Estimated by a model fitted to DFT

When C interstitial migration in HfO₂ [Pca2₁, #29] (polar orthorhombic, neutral charge state) is calculated with ML-estimated r²SCAN, the migration barrier is 1.28 eV. We ran ML-estimated HSE on N interstitial migration in Cu₂O [Pn3̄m, #224] (cuprite, 3+ charge state) and found that its migration barrier is 1.08 eV. When Te interstitial migration in YF₃ [Pnma, #62] (orthorhombic, 2- charge state) is calculated with ML-estimated r²SCAN, the migration barrier is 1.06 eV. When Au migration by the interstitial mechanism in CdTe [F-43m] (zinc-blende, charge -1) is calculated with ML-HSE, the migration barrier is 0.79 eV. We ran ML-r²SCAN on Al interstitial migration in MoS₂ [P6₃/mmc, #194] (bulk 2H, 3+ charge state) and found that its migration barrier is 1.26 eV. When Ca migration by the vacancy mechanism in BN [F-43m] (zinc-blende, on B's site, paired with a vacancy of B, charge -4) is calculated with ML-predicted HSE, the migration barrier is 3.57 eV. We ran ML-r²SCAN on O-vacancy-assisted migration of O-site As in ZrO₂ [P2₁/c, #14] (monoclinic, 1+ charge state) and found that its migration barrier is 2.6 eV. We ran surrogate r²SCAN on Pt interstitial migration in Al₂O₃ [C2/m, #12] (θ-phase, 1+ charge state) and found that its migration barrier is 0.63 eV. We ran ML-estimated HSE on W migration by the vacancy mechanism in GaSb [F-43m] (zinc-blende, on Ga's site, paired with a vacancy of Ga, charge +1) and found that its migration barrier is 2 eV. We ran ML-estimated r²SCAN on Co interstitial migration in SiC [F4̄3m, #216] (3C, neutral charge state) and found that its migration barrier is 1.81 eV. When O-vacancy-assisted migration of O-site Te in La₂O₃ [P3̄m1, #164] (hexagonal, 2+ charge state) is calculated with ML-HSE, the migration barrier is 2.18 eV. We ran ML-predicted r²SCAN on Pt-vacancy-assisted migration of Pt-site vanadium in Pt [Fm3̄m, #225] (fcc) and found that its migration barrier is 1.2 eV. When Fe interstitial migration in In₂O₃ [Ia3̄, #206] (bixbyite, 1+ charge state) is calculated with ML-r²SCAN, the migration barrier is 0.62 eV. We ran ML-r²SCAN on W migration by the interstitial mechanism in SnO [P4/nmm] (tetragonal, charge +2) and found that its migration barrier is 1.39 eV. When Re migration by the vacancy mechanism in InP [F-43m] (zinc-blende, on In's site, paired with a vacancy of In, charge -4) is calculated with ML-estimated r²SCAN, the migration barrier is 2.03 eV. When Ge migration by the interstitial mechanism in Sc2O3 [Ia-3] (bixbyite, charge +4) is calculated with ML-estimated r²SCAN, the migration barrier is 2.07 eV. When Cr migration by the interstitial mechanism in WSe2 [P63/mmc] (bulk 2H, charge 0) is calculated with estimated HSE, the migration barrier is 1.05 eV. When C-vacancy-assisted migration of C-site Si in C [Fd3̄m, #227] (diamond-cubic, neutral charge state) is calculated with ML-estimated r²SCAN, the migration barrier is 8.33 eV. We ran estimated r²SCAN on Mn interstitial migration in ZnO [P6₃mc, #186] (wurtzite, 4+ charge state) and found that its migration barrier is 1.32 eV. When W interstitial migration in ZnSe [F4̄3m, #216] (zinc-blende, 2+ charge state) is calculated with ML-estimated r²SCAN, the migration barrier is 1.02 eV. We ran surrogate r²SCAN on He migration by the interstitial mechanism in Nb [Im-3m] (bcc) and found that its migration barrier is 0.15 eV. We ran ML-r²SCAN on Sb interstitial migration in ZrSiO₄ [I4₁/amd, #141] (zircon-type, 3+ charge state) and found that its migration barrier is 1.53 eV. We ran estimated r²SCAN on N-vacancy-assisted migration of N-site Cu in ZrN [Fm3̄m, #225] (rock-salt) and found that its migration barrier is 3.55 eV. When Si-vacancy-assisted migration of Si-site Ga in Si [Fd3̄m, #227] (diamond-cubic, 2- charge state) is calculated with ML-predicted r²SCAN, the migration barrier is 1.15 eV. We ran ML-predicted r²SCAN on Be interstitial migration in Si₂N₂O [Cmc2₁, #36] (orthorhombic, neutral charge state) and found that its migration barrier is 1.38 eV. When C migration by the vacancy mechanism in Ga2O3 [C2/m] (β-phase, on Ga's site, paired with a vacancy of Ga, charge -2) is calculated with ML-estimated r²SCAN, the migration barrier is 2.95 eV. We ran estimated r²SCAN on Nb interstitial migration in LaAlO₃ [R3̄c, #167] (rhombohedral, 3+ charge state) and found that its migration barrier is 2.04 eV. We ran surrogate HSE on O-vacancy-assisted migration of O-site Br in TiO₂ [I4₁/amd, #141] (anatase, 3+ charge state) and found that its migration barrier is 2.07 eV. We ran ML-HSE on Si migration by the vacancy mechanism in CaF2 [Fm-3m] (fluorite-type, on F's site, paired with a vacancy of F, charge -2) and found that its migration barrier is 2.64 eV. We ran ML-estimated HSE on Se interstitial migration in Y₂O₃ [Ia3̄, #206] (bixbyite, neutral charge state) and found that its migration barrier is 1.19 eV. We ran ML-estimated r²SCAN on Zn-vacancy-assisted migration of Zn-site Hf in ZnS [F4̄3m, #216] (zinc-blende, neutral charge state) and found that its migration barrier is 1.61 eV. We ran ML-r²SCAN on Ge-vacancy-assisted migration of Ge-site Sr in Ge [Fd3̄m, #227] (diamond-cubic, 2+ charge state) and found that its migration barrier is 2.26 eV.